Rough figures, taken from calculations and perturbed at random

{"formula": "HfO2", "sg": "Pca21", "case": "substitutional Ti on the Hf site as a nearest neighbour of substitutional Sc on the Hf site", "xc": "approximate HSE06", "transition level for 0/-1 relative to the VBM [eV]": 0.61}